Compound & Space group & Case & Theory & Remark & Result \\
\hline
Pm-3m MgAu(110) on Cmc21 BaZnF4(010) & - & - & ML-r2SCAN+rVV10 with HSE06 band edges & this method failed a lab check & n-type Schottky barrier height 0.73 eV \\
Ag$_2$RbCs$_3$SbP(11$\bar{2}$3) & R3m & from the bulk band edges & ML-HSE & - & VBM depth below vacuum 2.62 eV \\
Sc$_2$RuSn$_2$ intermetallic & C2/m & - & ML-r²SCAN & - & incompressibility 94 GPa \\
RaSrTi$_2$SiSnO$_{10}$ & Pmna & - & ML-r²SCAN & - & hole effective mass m$_p$* 4.1 m_0 \\
Au$_8$Ge$_7$P$_9$ & P$\bar{6}$m2 & - & ML-r²SCAN & - & plasma frequency 2.74 eV \\
PbZn$_7$Se$_8$ (lead zinc selenide) & Cm & selenium vacancy defect & an ML model of the study of a defect (r2SCAN, against HSE06's band edges) & further charges may be stable & defect formation energy at mid-gap under the most favorable growth conditions 2.05 eV \\
Ir & Fm$\bar{3}$m & dilute Hf solute & ML-r²SCAN & - & enthalpy of dissolution of the solute from its elemental form -2.50 eV \\
NbVO$_5$ (niobium vanadium oxide) & P4/nmm & - & ML-HSE & - & high-frequency dielectric constant ε$_∞$ 4.52 \\
InAs(110) contacted by TiPt$_8$ & - & - & ML-r2SCAN with HSE06 band edges & this method failed a lab check & n-type Schottky barrier height -0.43 eV \\
Al$_{11}$La$_6$SbO$_{28}$ & C2 & - & ML-r²SCAN & - & shear modulus G 56 GPa \\
Be$_3$Co/HfSiO$_4$, interfacial oxygen 4.5 nm⁻² & - & - & ML-r²SCAN & a learned potential made the glass & rigid work of separation 2.42 J/m^2 \\
Sn$_3$GeSb$_3$Ru$_3$Au$_2$ & F$\bar{4}$3m & - & ML-r²SCAN & - & estimated electronic band gap 0.00 eV \\
LaNiB & P4/mmm & Ni and B on each other's sites, charge: 0 & ML-r²SCAN & - & close anti-site pair energy 1.49 eV \\
TlBiS$_2$(10$\bar{1}$4)/BaF$_2$(111) interface & - & - & ML-r2SCAN+rVV10 with HSE06 band edges & - & valence band offset E$_v$(film) − E$_v$(substrate) 4.83 eV \\
RuMnSrNaO$_6$(1 1 0) & F$\bar{4}$3m & - & ML-r²SCAN & - & E$_{surf}$ 1.11 J/m^2 \\
HgCdZn$_2$S$_4$ (mercury cadmium zinc sulfide) & I$\bar{4}$2m & - & ML-r²SCAN & - & formation energy -0.73 eV per atom \\